the Si0.75Ge0.25/Si heterojunction (substrate: Al0.1875Ga0.8125P(001)) was studied in ML-HSE06+SOC (remark: this method failed a lab check), where its conduction band lineup (second layer measured from the first layer) equals -0.18 eV.
Within ML-r2SCAN+rVV10, single-layer HfS2 in contact with Mo(111) is found to have a rigid work of separation of 2.15 J/m2.